Nb-Mo-Pt compound Nb2MoPt [R-3m, no. 166] by ML-r2SCAN meta-GGA → lowest-energy plasmon 12 eV
MgNiAs2P2 [Imm2, no. 44] by ML-r2SCAN meta-GGA → lowest-energy plasmon 19 eV
In-Nb-Fe compound In2NbFe [P4/mmm, no. 123] by ML-r2SCAN meta-GGA → lowest-energy plasmon 14 eV
Sc4Ru2Cu [F222] by ML-r2SCAN meta-GGA → lowest-energy plasmon 12 eV